Surrogate-model predictions

surrogate hybrid DFT (HSE06) gives vacancy-assisted diffusion of substitutional iodine on phosphorus sites in gallium phosphide (GaP) (q = -1) a migration barrier of 3.25 eV. surrogate DFT (r2SCAN) predicts that vacancy-assisted diffusion of substitutional indium on silicon sites in 3C-silicon carbide (q = +1) has a migration barrier of 6.11 eV. ML-predicted hybrid DFT (HSE06) gives interstitial vanadium diffusion in zinc telluride (ZnTe) (q = +1) a migration barrier of 0.63 eV. surrogate DFT (r2SCAN) predicts that interstitial fluorine (F(i)) diffusion in iridium (Ir) has a migration barrier of 1.13 eV. estimated DFT (r2SCAN) gives interstitial zirconium (Zr(i)) diffusion in cadmium telluride (CdTe) (q = +3) a migration barrier of 1.26 eV. ML-estimated hybrid DFT (HSE06) predicts that interstitial titanium (Ti(i)) diffusion in tetragonal zirconia (q = +2) has a migration barrier of 2.3 eV. ML-DFT (r2SCAN) gives vacancy-assisted diffusion of substitutional zirconium on tantalum sites in rock-salt tantalum carbide a migration barrier of 4.92 eV. surrogate DFT (r2SCAN) predicts that Li migration by the vacancy mechanism in Sc2O3 (Ia-3) (bixbyite, on Sc's site, paired with a vacancy of Sc, charge -5) has a migration barrier of 2.04 eV. ML-predicted DFT (r2SCAN) gives interstitial sulfur (S(i)) diffusion in gallium arsenide (GaAs) (q = -2) a migration barrier of 1.08 eV. ML-DFT (r2SCAN) gives interstitial tin (Sn(i)) diffusion in orthorhombic disilicon dinitride oxide (q = +2) a migration barrier of 0.94 eV. ML-estimated hybrid DFT (HSE06) gives Re migration by the vacancy mechanism in GaN (P63mc) (wurtzite, on Ga's site, paired with a vacancy of Ga, charge +1) a migration barrier of 2.9 eV. ML-DFT (r2SCAN) gives Lu migration by the interstitial mechanism in Ga2O3 (C2/m) (β-phase, charge +3) a migration barrier of 1.35 eV. ML-estimated DFT (r2SCAN) predicts that interstitial carbon (C(i)) diffusion in ordered zinc-blende Si0.5Ge0.5 (q = +2) has a migration barrier of 0.8 eV. ML-DFT (r2SCAN) gives vacancy-assisted diffusion of substitutional strontium on titanium sites in hcp titanium a migration barrier of 1.18 eV. ML-hybrid DFT (HSE06) predicts that vacancy-assisted diffusion of substitutional sulfur on selenium sites in zinc selenide (ZnSe) (q = +2) has a migration barrier of 1.53 eV. ML-estimated DFT (r2SCAN) gives vacancy-assisted diffusion of substitutional chlorine on fluorine sites in fluorite-type calcium fluoride (q = -1) a migration barrier of 2.85 eV. ML-DFT (r2SCAN) predicts that La migration by the vacancy mechanism in ZnS (F-43m) (zinc-blende, on Zn's site, paired with a vacancy of Zn, charge -1) has a migration barrier of 1.92 eV. estimated DFT (r2SCAN) predicts that P migration by the interstitial mechanism in Al2O3 (R-3c) (corundum, charge +1) has a migration barrier of 1.89 eV. ML-predicted DFT (r2SCAN) predicts that K migration by the interstitial mechanism in Ge (Fd-3m) (diamond-cubic, charge +1) has a migration barrier of 1.28 eV. surrogate hybrid DFT (HSE06) predicts that N migration by the interstitial mechanism in Si (Fd-3m) (diamond-cubic, charge 0) has a migration barrier of 1.22 eV. ML-predicted DFT (r2SCAN) gives Cu migration by the interstitial mechanism in HfO2 (P21/c) (monoclinic, charge 0) a migration barrier of 1.88 eV. surrogate DFT (r2SCAN) gives interstitial germanium (Ge(i)) diffusion in wurtzite beryllium oxide (q = 0) a migration barrier of 0.87 eV. ML-DFT (r2SCAN) predicts that Ti migration by the interstitial mechanism in ZnO (P63mc) (wurtzite, charge +2) has a migration barrier of 1.13 eV. ML-predicted hybrid DFT (HSE06) gives interstitial boron (B(i)) diffusion in rhombohedral yttrium oxyfluoride (q = +1) a migration barrier of 1.02 eV.